Wherever a method is named below, the value is a machine-learned estimate of what it would give, not a calculation or measurement. Some random noise has been added.

Turning to an interstitial oxygen atom where Ir meets Si(111) (remark: an idealized interface), the ML-predicted r2SCAN segregation energy amounts to about -0.38 eV.
With exchange and correlation described by ML-predicted r2SCAN, the relaxed separation energy per unit area for an interface holding 0.88 ML of sulfur between Au(001) and ReB₂(101̄0) (remark: not checked against measurements) is 0.4 J m⁻².
Entry for zinc on the Si sublattice where Al (fcc) meets Si(111) (remark: an idealized interface): ML-predicted r2SCAN bulk-to-interface transfer energy (dopant energy at the best interface site minus that in the semiconductor) = -1.17 eV.
In ML-predicted r2SCAN, the interfacial work of separation associated with Rh(001) on ThO₂(111) with manganese at a dose of 6.5e14 cm^-2 where the two meet (remark: not checked against measurements) is 1.5 J m⁻².
Applied to W on Ge's site next to interstitial Zn in zinc-blende SiGe (F-43m, an ordered alloy), ML-predicted HSE06 gives the binding energy (neutral defects, positive if bound) as 1.5 eV.
Going by ML-predicted r²SCAN+rVV10, the interfacial work of separation (both surfaces relaxed, impurity retained by the one that binds it more strongly) for the interface between Au(111) and BaO(001) containing oxygen at a dose of 4.7e14 cm^-2 (remark: this method failed a lab check: a work of adhesion's change between two substrates) should be 0.6 J m⁻².
The short answer is that the ML-predicted HSE06 binding energy of the complex (neutral pair from neutral constituents, energy cost of separating the pair) for a pair made of an As dopant on an O site and interstitial H in rock-salt magnesium monoxide is 5.0 eV.
With the ML-predicted HSE06 functional, the binding energy of the complex for neutral pair from neutral constituents (positive means attraction) for a H–Bi defect pair (H_O–Bi_O) in monoclinic Ga2O3 works out to -0.3 eV.
The table lists the ML-predicted r2SCAN relaxed separation energy per unit area for Sb(0001) on Nb-terminated NbB₂(0001) with 6.5 atoms/nm² of chlorine between them (remark: not checked against measurements) as 0.1 J m⁻².
